## PtGeSe(010) with a TiTe2(0001) overlayer
ML-r²SCAN+rVV10 results
remark: this method failed a lab check
interfacial work of separation: 0.41 J/m²

## Al0.125Ga0.875P/AlAs0.375P0.625 on AlAs0.5P0.5(110)
ML-HSE06 + SOC results
remark: this method failed a lab check
ΔE_c (AlAs0.375P0.625 relative to Al0.125Ga0.875P): -0.33 eV

## Be7TeO9 (space group C222)
ML-r2SCAN results
ε(0): 9.6

## Na0.4In0.4Zn0.12Si0.08O1.08 glass
ML-r²SCAN+rVV10 results
remark: a learned potential made the glass
density ρ: 4.92 g/cc

## AlAu2LaSi (space group C222)
ML-r2SCAN results
plasma frequency: 5.04 eV

## Rb2NpZrO6 (space group Fm-3m)
ML-r²SCAN and r²SCAN+rVV10 results
ε(0): 23.7

## Na3O4V (space group C2)
ML-r2SCAN results
conduction-band effective mass: 11.8 m0

## Zr0.38Ba0.31Ta0.31O1.85 glass
ML-r2SCAN results
remark: a learned potential made the glass
low-frequency dielectric constant: 17.3

## As0.43Te0.32Se0.25 glass
ML-r2SCAN results
remark: a learned potential made the glass
low-frequency dielectric constant: 18.2

## Au2Bi4CuZn (space group P6/m)
ML-r²SCAN+rVV10 results
estimated electronic band gap: 0.00 eV

## Se0.57Ge0.25P0.09S0.09 glass
ML-r2SCAN results
remark: a learned potential made the glass
low-frequency dielectric constant: 8.1

## BaMgBe2Al6O13 (space group P21)
ML-r2SCAN results
conduction-band effective mass: 0.45 m0

## B16ClH13 (space group P-1)
ML-r²SCAN+rVV10 results
estimated electronic band gap: 4.59 eV

## TiNi3/InP(100) Schottky junction
ML-r²SCAN with HSE06 band edges results
remark: this method failed a lab check
barrier height Φ_Bn: 0.37 eV

## GaSb(110) with a HoTl(100) overlayer
ML-r²SCAN+rVV10 results
remark: this method failed a lab check
interfacial work of separation: 2.28 J/m²

## ScVO4 (space group Cmcm), Dy on Sc's site
ML-r²SCAN with HSE06 band edges results
remark: further charges may be stable; 4f levels left out
trap level E_t − E_v (+1/0): 0.78 eV

## Sc5Ge3(0001) deposited on CaAl4O7(100)
ML-r²SCAN+rVV10 with HSE06 band edges results
remark: this method failed a lab check
barrier height Φ_Bn: 0.68 eV

## Ti0.46Sn0.21Ge0.19Se0.14 glass
ML-r2SCAN results
remark: a learned potential made the glass
low-frequency dielectric constant: 20.4

## CsCuPS4 (space group I4/mcm)
ML-r²SCAN+rVV10 results
conduction-band effective mass: 3.2 m0

## Ba4Co2O20Pd3Ru3 (space group Cmcm)
ML-HSE06 results
estimated electronic band gap: 1.48 eV

## CO5Ti5 (space group C2/m), (001) surface plane
ML-r²SCAN+rVV10 results
specific surface energy: 1.35 J/m²

## BrCa4PS2 (space group P2/m)
ML-r2SCAN results
bulk modulus K: 49.3 GPa

## interface between crystalline NiTaN2 and a-ZrO2
ML-r2SCAN results
remark: a learned potential made the glass
unrelaxed interfacial separation energy per unit area: 2.22 J/m²

## BaGa2Zn3 (space group C2/m)
ML-r2SCAN results
remark: without LO-TO splitting
highest phonon wavenumber at q = 0 (without LO–TO splitting): 211 cm-1

## ZnBe2S3 (space group Cmc21)
ML-r2SCAN results
high-frequency dielectric constant ε_∞ (r2SCAN): 5.09

## CsO2Sc (space group P63/mmc)
ML-r2SCAN results
remark: without LO-TO splitting
highest phonon wavenumber at q = 0 (without LO–TO splitting): 546 cm-1

## C4H10Cl2N2NiO2 (space group P21/c)
ML-r²SCAN+rVV10 results
modulus of rigidity (G): 8.9 GPa

## Sb4Se8Si (space group F-43m), V(Si)× defect, Si-rich
ML-r²SCAN+rVV10 results
E_f: 1.95 eV

## I4/mcm TiSb2(101) on Ia-3 Sc2O3(110)
ML-r²SCAN+rVV10 with HSE06 band edges results
remark: this method failed a lab check
barrier height Φ_Bn: 1.63 eV

## BaGe6Rh4 (space group I-42m), (102) surface plane
ML-r2SCAN results
electron work function: 3.78 eV

## Hf0.45Al0.34La0.21O1.72 glass
ML-r²SCAN+rVV10 results
remark: a learned potential made the glass
formation energy E_f: -3.60 eV/atom

## Zr5Pb3/InGaP2(001) Schottky junction
ML-r2SCAN results
interfacial energy σ: -0.80 J/m²